Rough figures, taken from calculations and perturbed at random

Calculations on vacancy-mediated Au diffusion in Rh (Fm-3m) (fcc, on Rh's site, paired with a vacancy of Rh) with approximate r2SCAN yield an energy barrier for diffusion (excluding formation) (in all three dimensions) of 1.7 eV.

Calculations on diffusing Ti interstitials, q = +2 in MgO (Fm-3m) (rock-salt, unpaired electrons: 2) with approximate r2SCAN (remark: In r2SCAN a form with the displaced host atom further from the guest, or the host further rearranged, lies up to 0.2 eV below the lowest compact form) yield a rate-limiting migration barrier (in all three dimensions) of 0.57 eV.

Calculations on As_int [+1] in SiC (4H, unpaired electrons: 2) with approximate r2SCAN (remark: If the spin changes on the way, to 0 unpaired electrons, the barrier in HSE06 could be as low as 3.06 eV) yield an activation energy for migration (within the (0 0 1) plane) of 2.63 eV.

With approximate HSE06, we obtain for the 0 state of interstitial Co in cubic BN (unpaired electrons: 1) a kinetic barrier to long-range diffusion (in all three dimensions) of 1.12 eV.